# Properties predicted by machine learning (not calculations)

Compound & Functional & Remark & Work of separation (WoS) [J m-2] \\
\hline
Ti$_2$AlC (0001) grown on Cd (0001) & ML-r2SCAN+rVV10 & this method failed a lab check & 2.9 \\